Ag3 Hf9 Pt3 Ti2 Zn7 [Pnma] was studied in ML-r²SCAN, where its reflectance (dip in reflectance) equals 49.2 %.
Ir1 Li1 Sn1 [F-43m] was studied in ML-r²SCAN, where its reflectance (dip in reflectance) equals 51.7 %.
ScAgAuIn [F-43m] was studied in ML-r²SCAN, where its reflectance (dip in reflectance) equals 41.2 %.
Ta1 Ti2 Zn3 [P4/mmm] was studied in ML-r²SCAN, where its reflectance (dip in reflectance) equals 47.1 %.